Estimates, from a fitted model

For each compound: ML-estimated thermal conductivity [W/(cm K)]; ML-estimated Young's modulus [gigapascals]; ML-estimated characteristic Debye temperature [K]
Ba2YGaO6: 0.0311, 150, 400
CeSbSSe2 (space group P4/nmm): 0.0063, 61, 214
barium strontium titanium sulfide BaSrTiS4: 0.0101, 46, 238
Al0.7B0.3N: 0.199, 360, 1017
Sb0.97Na0.855Li0.095Se3.08: 0.0076, 24, 160
Cs4AgI3Cl2: 0.00322, 17, 117
rubidium zinc selenide Rb2Zn3Se4: 0.0109, 40, 200
AgSbSe3: 0.00491, 37, 170